These calculated values have been blurred a little, so none is exact

approximate HSE06 run on GaAs (F-43m), Be_int(+2), zinc-blende finished: activation energy for migration (in all three dimensions) = 0.27 eV
approximate HSE06 run on alpha-GaN, C_Ga substitutional defect directly beside F occupying one N site (remark: the host may rearrange around C_Ga–F_N(-1); at or just beyond a band edge in HSE06) finished: transition level above valence band (0/-1) = 3.28 eV
approximate HSE06 run on diamond cubic Si (Fd-3m), nearest-neighbor pair of tellurium substituting for silicon and a Sb_Si substitution finished: association energy for Sb_Si(+1) + Te_Si(+2) → Sb_Si–Te_Si(+3) = -0.54 eV
approximate HSE06 run on m-HfO2, O_i defect immediately neighbouring the Sn_Hf substitutional defect finished: CBM-referenced depth of ε(0/-2) = 3.45 eV
approximate r2SCAN run on GaP (F-43m), N migration by the interstitial mechanism, zinc-blende, charge 0, unpaired electrons: 1 finished: migration barrier (in all three dimensions) = 1.88 eV
approximate HSE06 run on 4H-SiC, Sc on Si's site next to a vacancy of C finished: transition level above valence band (+1/0) = 1.39 eV
approximate HSE06 run on 2H-AlN, substitutional Hf on the Al site and an extra N atom between lattice sites side by side finished: binding energy (attraction positive) for Hf_Al(+1) + N_i(0) → Hf_Al–N_i(+1) = 1.12 eV
approximate HSE06 run on orthorhombic Si2N2O, interstitial P atoms [+1] finished: migration barrier (along [0 0 1]) = 1 eV
approximate HSE06 run on HfZrO4 (Pc), Y_Hf substitutional defect with Al at a site normally held by Zr as its nearest neighbour, an ordered alloy finished: transition level above valence band (0/-2) = 1.97 eV
approximate HSE06 run on monoclinic ZrO2 (P21/c), single Sr atom replacing Zr adjacent to Ca on the Zr sublattice (remark: the host may rearrange around Ca_Zr–Sr_Zr(0); the host may rearrange around Ca_Zr–Sr_Zr(-2)) finished: thermodynamic charge transition level (0/-2) from the valence band = 1 eV
approximate HSE06 run on rutile SnO2, N_O-H_i pair finished: +2/+1 charge-state transition energy above the VBM = 0.24 eV
approximate HSE06 run on tetragonal SrTiO3, first-neighbour pair formed by a single La atom replacing Sr and one Sc atom in place of a host Ti atom (remark: sensitive to the host's soft mode; the perfect host can distort, which the reference lacks) finished: binding energy associated with La_Sr(+1) + Sc_Ti(-1) → La_Sr–Sc_Ti(0) = 0.18 eV